Surrogate-model predictions

Ca(111) on NbO(110) (niobium monoxide structure) by ML-predicted r²SCAN+rVV10 (remark: this method has passed no lab check, and failed one on pairs that react) → interfacial cleavage energy 2.38 J m-2
tetragonal ZnF2(110)/orthorhombic Ba2ZnAs2(010) interface by ML-predicted r²SCAN+rVV10 → work of separation (WoS) 0.86 J m-2
P-3m1 Ag2F(01-11) on Fm-3m ScB12(110) by ML-predicted r²SCAN+rVV10 → work of separation (WoS) 2.56 J m-2
cubic AlSb(110)/PuBr3-type DyCl3(001) interface by ML-predicted r²SCAN+rVV10 → work of separation (WoS) 0.3 J m-2
cubic Laves phase HfMo2(111)/rhombohedral Te4O9(0001) interface by ML-predicted r²SCAN+rVV10 (remark: this method failed a lab check: work of separation) → work of separation (WoS) 5.92 J m-2
cubic ScPt3(110)/cubic GaAs(110) interface by ML-predicted r²SCAN+rVV10 (remark: this method failed a lab check: work of separation) → work of separation (WoS) 2.69 J m-2
rock-salt InTe(100)/trigonal CaMg2Sb2(10-11) interface by ML-predicted r²SCAN+rVV10 (remark: this method failed a lab check: work of separation) → work of separation (WoS) 0.58 J m-2
cubic Mo3Ge(100)/tetragonal TaMoN(001) interface by ML-predicted r²SCAN+rVV10 → work of separation (WoS) 2.35 J m-2
cubic LaPb3(111)/cubic Na2S(111) interface by ML-predicted r²SCAN+rVV10 (remark: this method failed a lab check: work of separation) → work of separation (WoS) 0.35 J m-2
Cr(110) on BeAl2O4(101) (olivine structure) by ML-predicted r²SCAN+rVV10 (remark: this method failed a lab check: a work of adhesion's change between two substrates) → interfacial cleavage energy 1.57 J m-2
CsCl-type YbPd(111)/B2 HoRh(110) interface by ML-predicted r²SCAN+rVV10 → work of separation (WoS) 2.43 J m-2
tetragonal InBi(001)/hexagonal Re(10-10) interface by ML-predicted r²SCAN+rVV10 → work of separation (WoS) 2.19 J m-2
P63/mmc Pm(0001) on Fddd TiSi2(001) by ML-predicted r²SCAN+rVV10 → work of separation (WoS) 2.87 J m-2
Pnma ZrGe(010) on R-3m CaCN2(01-12) by ML-predicted r²SCAN+rVV10 (remark: this method failed a lab check: work of separation) → work of separation (WoS) 1.4 J m-2
P42/mnm TaO2(110) on Pm-3m LaSn3(110) by ML-predicted r²SCAN+rVV10 → work of separation (WoS) 1.52 J m-2
cubic BaMoO3(111)/tetragonal BaCu2O2(100) interface by ML-predicted r²SCAN+rVV10 (remark: this method failed a lab check: work of separation) → work of separation (WoS) 1.61 J m-2
tetragonal Ni3P(101)/CsCl-type TbZn(111) interface by ML-predicted r²SCAN+rVV10 → work of separation (WoS) 3.46 J m-2
orthorhombic Pd3B(001)/orthorhombic Si2N2O(110) interface by ML-predicted r²SCAN+rVV10 (remark: this method failed a lab check: work of separation) → work of separation (WoS) 1.91 J m-2
rhombohedral GaF3(01-12)/cubic RbI(110) interface by ML-predicted r²SCAN+rVV10 → work of separation (WoS) 0.45 J m-2
P6/mmm YbSi2(11-20) on C2 Ni5Ge3(100) by ML-predicted r²SCAN+rVV10 → work of separation (WoS) 3 J m-2
trigonal SrMg2As2(0001)/rhombohedral NiTiO3(0001) interface by ML-predicted r²SCAN+rVV10 → work of separation (WoS) 1.67 J m-2
cubic TmAu(110)/cubic YMg(100) interface by ML-predicted r²SCAN+rVV10 → work of separation (WoS) 2.12 J m-2
Tl(0001) on Al-terminated LiAlO2(101) by ML-predicted r²SCAN+rVV10 (remark: this method failed a lab check: a work of adhesion's change between two substrates) → interfacial cleavage energy 0.67 J m-2
Ni(111) on C49-structured TiSi2(001) by ML-predicted r²SCAN+rVV10 (remark: this method has passed no lab check, and failed one on pairs that react) → interfacial cleavage energy 4.3 J m-2